Rough figures, taken from calculations and perturbed at random.

As for aluminum at the scandium position neighboring the oxygen vacancy in cubic scandium sesquioxide (Ia3̄), the transition level above valence band (+1/0) with approximate DFT-r2SCAN comes out at 3.7 eV.
With exchange and correlation described by approximate DFT-r2SCAN, the transition level above valence band (+2/0) for chlorine at the tellurium position neighboring chlorine at the tellurium position in cubic zinc telluride (remark: the host may rearrange around Cl_Te–Cl_Te(0)) is about 0.7 eV.
For sulfur at the oxygen position in monoclinic hafnium(IV) oxide (P2₁/c), the transition level above valence band (+4/+2) at the approximate PBE0 level of theory is about 1.4 eV.
Note that the approximate DFT-HSE06 transition level above valence band (0/-1) for the oxygen vacancy in cubic scandium sesquioxide (Ia3̄) is 5.50 eV.
This section concerns boron at the aluminum position neighboring the nitrogen vacancy in wurtzite aluminium nitride (P6₃mc) (remark: B_Al–v_N can rearrange into a lower defect), whose transition level above valence band (0/-1) in approximate PBE0 is 5.26 eV.
For nitrogen at the oxygen position neighboring nitrogen at the oxygen position in quartz (silicon(IV) oxide) (P3₂21), approximate PBE0 gives the transition level above valence band (-1/-2) as about 4.59 eV.
Checked the approximate DFT-HSE06 transition level above valence band (+2/+1) for Ca on Al's site next to Ga on Al's site in α-Al2O3 (R-3c) and got 0.25 eV.
